Surrogate-model predictions

Formula	Space group	Case	Functional	Migration barrier [eV]
Al$_{2}$O$_{3}$	R$\bar{3}$c	Va$_{\mathrm{Al}}$-mediated Cu$_{\mathrm{Al}}$ diffusion, corundum, q=-5	surrogate r²SCAN	2.26
GaSb	-	Pt diffusing interstitially, q=+2	ML-estimated HSE06	0.82
C	Fd-3m	Br migration by the vacancy mechanism, diamond-cubic, on C's site, paired with a vacancy of C, charge +1	ML-estimated r²SCAN	9.23
FOY	R$\bar{3}$m	Hf diffusing interstitially, rhombohedral, q=+2	ML-estimated r²SCAN	1.88